Values estimated by a neural network for known or invented materials:

hexagonal LaScSn2Ir2Pt2Rh2 (space group P-6), (21-31) facet / ML-r²SCAN / WF 4.16 eV
hexagonal BaSi3 (space group P63/mmc), (10-12) facet / ML-r2SCAN+rVV10 / WF 3.32 eV